Compound & Symmetry & Theory & Heat of formation with spin-orbit effects included [eV per atom] \\
\hline
Co$_5$V$_4$ & I4/mmm, tetragonal & ML-DFT-r2SCAN & -0.05 \\